Learned estimates of DFT results for materials that may not exist (not simulated directly)

At the ML-r2SCAN level, Gd2GaPO7 in Imma shows a formation energy from the elements of -3.02 eV per atom.
At the ML-r2SCAN level, monoclinic SrLa3SbSe4 in #15 shows a formation energy from the elements of -2.14 eV per atom.
According to ML-PBE0, triclinic Zn2ScNbSi2O10 in #2 has a formation energy from the elements of -2.68 eV per atom.
According to ML-r2SCAN+rVV10, Sc2InS in Cmcm has a formation energy from the elements of -1.34 eV per atom.